Keep in mind that the ML-estimated formation enthalpy of TbSeBr is -2.09 eV per atom.